Learned estimates of DFT results for known or invented materials (not calculations)

FeIrTi₂ (Fm-3m, #225) was studied in ML-r²SCAN, where its hydrostatic bulk modulus equals 195 GPa.

Within ML-r2SCAN+rVV10, amorphous Ag–As–Se (26 at.% Ag, 32 at.% As and 42 at.% Se) (remark: a learned potential made the glass) is found to have a mean coordination of 3.8.